Calculated results with some random noise added

At the approximate HSE06 level, the N_O-V_O complex in ZrSiO4 (I41/amd) (remark: N_O–v_O(+4) may not be converged) shows a +4/+3 thermodynamic level below the CBM of 5.97 eV.
According to approximate HSE06, Sr substituting for Hf next to Si occupying one Hf site in monoclinic HfO2 (P21/c) (remark: the host may rearrange around Si_Hf–Sr_Hf(+1); a lower state of Si_Hf–Sr_Hf(+1) may be missing; the host may rearrange around Si_Hf–Sr_Hf(0)) has a CBM-referenced depth of ε(+1/0) of 4.93 eV.
At the approximate HSE06 level, the 1NN complex of the Si monovacancy with a single F atom replacing C in 4H-SiC shows a 0/-1 thermodynamic level below the CBM of 0.45 eV.
At the approximate HSE06 level, a Ta atom occupying a Sn site next to a vacant Sn site in rutile SnO2 (remark: the host may rearrange around Ta_Sn–v_Sn(0); Ta_Sn–v_Sn can rearrange into a lower defect) shows a CBM-referenced depth of ε(0/-2) of 0.56 eV.